| Formula | Space group | Method | Energy of the lowest non-ferromagnetic order relative to the ferromagnetic state [meV per magnetic atom] |
|---|---|---|---|
| Gd2GaHf3C3 | Cmcm | ML-r2SCAN | -5 |
| Sn2V3S6 | R-3 | ML-r2SCAN | -47 |
| YCoIn₂ | Cmcm | ML-r2SCAN | -18 |
| Ti₈Fe₄Co₄Si₇Ge₇ | I4/mmm | ML-r2SCAN | -5 |
| Ti₃Ru₂O₁₁ | P1̄ | ML-r2SCAN | -131 |
| Mg₆Al₁₀Mo₂O₂₇ | R3c | ML-r2SCAN | 0 |
| Ru16Ni7MnIr8O48 | P-1 | ML-r2SCAN+U | -17 |
| CrSe2 | P-3m1 | ML-optB86b-vdW | 17 |
| Sc11Al9Fe2Cu3Ge8 | P4mm | ML-r2SCAN | -10 |
| CuCr₄Mo(CTe)₂₀(C₂HZrF₂)₃(CZr)F₂ | P1 | ML-r2SCAN+rVV10 | -10 |
| Ni3Sn4PWO19 | Cc | ML-r2SCAN+U+rVV10 | -4 |
| Zn₇Be₈MnS₁₆ | P1 | ML-r2SCAN | -3 |
| K2MoO3 | Cmcm | ML-r2SCAN | -32 |
| Ni₃Co₅ | Cmmm | ML-PBEsol | 81 |
| NiSc₃O₅F | P2 | ML-r2SCAN+U | -7 |
| Gd₂VO₅ | Cmcm | ML-r2SCAN+U | -5 |